Machine-learning estimates, not calculations

LiZnP (110) (F-43m) deposited on CoAl2O4 (110) (Fd-3m) by ML-estimated r2SCAN+rVV10 -> interface separation energy 1.5 J/m2
Nb2Se (001) (C2/m) deposited on AuSn (10-10) (P6_3/mmc) by ML-estimated r2SCAN+rVV10 -> interface separation energy 0.99 J/m2
LaRh (001) (Cmcm) deposited on PbI2 (0001) (P6_3mc) [4H polytype] by ML-estimated r2SCAN+rVV10 (remark: this method failed a lab check: work of separation) -> interface separation energy 0.92 J/m2
Fm-3m ThN(100) on Pnnm CaBr2(100) by ML-estimated r2SCAN+rVV10 (remark: this method failed a lab check: work of separation) -> interface separation energy 0.46 J/m2
Ga (111) (Cmce) deposited on WSe2 (0001) (P6_3/mmc) by ML-estimated r2SCAN+rVV10 (remark: this method failed a lab check: work of separation) -> interface separation energy 0.47 J/m2
FeP2 (010) (Pnnm) deposited on AlInN2 (010) (Pmc2_1) [wurtzite (10-10)] by ML-estimated r2SCAN+rVV10 -> interface separation energy 1.88 J/m2
Pnnm CrB4(100) on Fm-3m PbSe(110) by ML-estimated r2SCAN+rVV10 (remark: this method failed a lab check: work of separation) -> interface separation energy 2.14 J/m2
BeS (100) (F-43m) deposited on La2O2S (0001) (P-3m1) by ML-estimated r2SCAN+rVV10 -> interface separation energy 1.75 J/m2
In(101) on C(001) (diamond structure) by ML-estimated r2SCAN+rVV10 (remark: this method failed its lab check) -> work of interfacial separation per unit area 1.62 J/m2
Cmcm ZrSi2(001) on P-62m Pd2Ge(11-21) by ML-estimated r2SCAN+rVV10 -> interface separation energy 2.88 J/m2
Au (100) (Fm-3m) deposited on W2B (101) (I4/mcm) by ML-estimated r2SCAN+rVV10 -> interface separation energy 3.57 J/m2
P-3m1 SrMg2As2(0001) on Fm-3m NaF(100) by ML-estimated r2SCAN+rVV10 -> interface separation energy 0.53 J/m2
AlP (111)B (F-43m) deposited on BN (110) (F-43m) by ML-estimated r2SCAN+rVV10 -> interface separation energy 0.32 J/m2
Fm-3m PbSe(100) on I4/mcm TlInTe2(211) by ML-estimated r2SCAN+rVV10 -> interface separation energy 0.42 J/m2
Pmmn Cu3Sn(001) on P4/mmm CuAu(110) by ML-estimated r2SCAN+rVV10 -> interface separation energy 2.22 J/m2
NiSi2 (110) (Fm-3m) deposited on Ge2Sb2Te5 (0001) (P-3m1) by ML-estimated r2SCAN+rVV10 (remark: this method failed a lab check: work of separation) -> interface separation energy 0.45 J/m2